Estimated by a model fitted to DFT

When As on the C site paired with a missing C atom in 4H-SiC is calculated with ML-estimated HSE06, the binding energy associated with As_C(+1) + v_C(-1) → As_C–v_C(0) is 1.66 eV.
When the As_O-F_O complex in monoclinic HfO2 is calculated with ML-estimated HSE06, the binding energy for As_O(+1) + F_O(+1) → As_O–F_O(+2) is 0.17 eV.
When the V_Al defect immediately neighbouring the Nb_Al substitutional defect in α-Al2O3 is calculated with ML-estimated HSE06, the binding energy for Nb_Al(+2) + v_Al(+1) → Nb_Al–v_Al(+3) is -0.08 eV.
When a single Si vacancy as a nearest neighbour of a single Be atom replacing Si in α-quartz SiO2 is calculated with ML-HSE06, the charge-conserving binding energy for Be_Si(-2) + v_Si(-4) → Be_Si–v_Si(-6) is -3.25 eV.
We ran ML-predicted HSE06 on Se at a site normally held by N with Sr occupying one Ga site as its nearest neighbour in wurtzite GaN and found that its binding energy (positive if they attract) (Se_N(+1) + Sr_Ga(+1) → Se_N–Sr_Ga(+2)) is 0.02 eV.
We ran surrogate HSE06 on a complex of Hf replacing an In atom and a Li atom at an interstitial site in cubic In2O3 and found that its complex binding energy with E_F at the conduction band's bottom is -0.34 eV.
When a Be_Ga substitution paired with substitutional Te on the O sublattice in beta-Ga2O3 (space group C2/m) is calculated with surrogate HSE06, the charge-neutral pair binding energy is 1.7 eV.
We ran surrogate HSE06 on In on Ge's site next to Pd on Ge's site in diamond-cubic Ge (space group Fd-3m) and found that its reaction energy gain for In_Ge(-1) + Pd_Ge(+1) → In_Ge–Pd_Ge(0) is 0.7 eV.
We ran ML-HSE06 on a nearest-neighbor pair of a Co_i interstitial and a missing germanium atom in SiGe, ordered as zinc blende (the real alloy is random) and found that its pair binding energy (v_Ge(-2) + Co_i(+1) → v_Ge–Co_i(-1)) is 2 eV.
We ran surrogate HSE06 on the nearest-neighbour pair of a single Al atom replacing Si and one Zr atom in place of a host Si atom in diamond cubic Si (space group Fd-3m) and found that its complex binding energy with E_F at the valence band's top is 0.47 eV.
When a Cu_i interstitial beside N substituting for O in wurtzite ZnO is calculated with surrogate HSE06, the pair binding energy at total charge +2 is 0.42 eV.
We ran ML-estimated HSE06 on the Sn_Ge substitutional defect as a nearest neighbour of Mg occupying one Ge site in α-quartz GeO2 and found that its binding energy (positive if they attract) (Mg_Ge(-1) + Sn_Ge(0) → Mg_Ge–Sn_Ge(-1)) is 0.26 eV.